Hg1 O4 S1 [Pmn2_1] was studied in ML-r2SCAN, where its static k value equals 12.8. LiZnAs [P4/nmm] was studied in ML-r2SCAN, where its static k value equals 19.8. Li1 Na2 O4 P1 [P2_1/c] was studied in ML-r2SCAN, where its static k value equals 6.18. Cu5 Mn2 O18 P4 [C2] was studied in ML-r2SCAN+U and HSE06, where its static k value equals 9.8. Within ML-r2SCAN, Ag1 B1 F4 [Pnma] is found to have a static k value of 6.8. ZrV2O7 [R-3] was studied in ML-r2SCAN+U+rVV10, where its static k value equals 15.8. Within ML-HSE06, Ba1 Hf4 La4 O15 [P3c1] is found to have a static k value of 35.3. Li6BrCl5 [C2/m] was studied in ML-HSEsol, where its static k value equals 11.8.